Within ML-r2SCAN+rVV10, tetragonal Ga$_2$PoSe$_4$(001) surface [I4/m, #87] is found to have an IP of 5.64 eV.
The (100) surface of K2CdVSi4 [C2] was studied in ML-r2SCAN+rVV10, where its IP equals 2.31 eV.